A fitted model's guesses for possibly hypothetical materials (not calculations):

ML-r2SCAN meta-GGA run on AuCo₃N (Pm3̄m), neutral vacant Au site, Au-rich finished: formation energy = 1.61 eV
ML-r2SCAN meta-GGA run on Nb₃Sn on top of GaN(0001̄) finished: γ_int = 0.50 J m⁻²
ML-r²SCAN+rVV10 with HSE06 band edges run on film of Lu₂WO₆(101) on Ba₂TiO₄(101̄) finished: hole barrier from Lu₂WO₆ into Ba₂TiO₄ = -0.46 eV
ML-HSE06 hybrid DFT run on Cs2HgPdF6 (I4/mmm) finished: predicted bandgap = 2.96 eV
ML-r2SCAN meta-GGA run on Ba₃Ho₃AsWO₁₃ (P2) finished: ε_inf = 4.19
ML-r²SCAN+rVV10 run on Hf₃CeB(221) surface (Pm3̄m) finished: surface energy σ = 2.07 J m⁻²
ML-r2SCAN meta-GGA run on Ag₄PdBa₇ (Cm) finished: plasma energy = 1.86 eV
ML-r²SCAN+rVV10 run on Pa₂SrSe₅ (I4/mcm), neutral vacant Sr site, Sr-rich finished: formation energy = 3.86 eV
ML-r2SCAN meta-GGA run on AgFeCo2 (P4/mmm), (112) surface finished: surface energy σ = 1.80 J m⁻²
ML-r²SCAN+rVV10 with HSE06 band edges run on film of trigonal GeO₂(101̄0) on RbHoSe₂(101̄4) (remark: 4f levels left out) finished: hole barrier from GeO₂ into RbHoSe₂ = -3.15 eV
ML-r²SCAN with HSE06 band edges run on Ti₅Ge₃ on top of CdZnTe₂(001) (remark: this method failed a lab check) finished: electron barrier height = 0.77 eV
ML-HSE06 hybrid DFT run on BeZnGe₂N₄ (I4̄), substitutional Al on the Zn site (remark: further charges may be stable) finished: trap level Et − Ev (0/-1) = 3.91 eV